Surrogate-model predictions

compound	space group	case	method	complex binding energy (positive means attraction) for La_Hf^- + N_i^3+ → (La_Hf-N_i)^2+ [eV]
monoclinic HfO2	P21/c	La on Hf's site next to interstitial N	ML-hybrid DFT (HSE06)	1.22